Predictions of a model fitted to DFT for materials that may not exist:

- ZnSnPAs (space group R3m): ML-r2SCAN+rVV10 shear modulus of elasticity 36.2 GPa
- Ti2Ni2Au (space group P4/mbm): ML-r2SCAN shear modulus of elasticity 75 GPa
- Li3Be3As2P (space group Cmcm): ML-r2SCAN shear modulus of elasticity 45.9 GPa
- Ca3Pd7P2 (space group Cmmm): ML-r2SCAN shear modulus of elasticity 37.6 GPa